Estimated by a model fitted to DFT

monoclinic HfO2 (space group P21/c), single Be interstitial and a single Cu interstitial side by side
functional: ML-HSE06
remark: shallow levels aren't counted
thermodynamic +4/+3 level above the valence band: 1.77 eV

4H-SiC (space group P63mc), Hf on C's site next to interstitial vanadium (V, which isn't a vacancy)
functional: ML-HSE06
remark: shallow levels aren't counted
ε(+/0) − E_v: 2.42 eV